# Learned estimates of DFT results for materials that may not exist (not calculations)

ML-r2SCAN run on Y4ZrCu4S11 (C2/m) finished: heat of formation = -1.58 eV/atom